Surrogate-model predictions for known or invented materials.

1. monoclinic Fe$_2$Si$_2$NiSn$_{12}$Ge (Cm): ML-r²SCAN smallest eigenvalue of the unscreened plasma frequency tensor 2.05 eV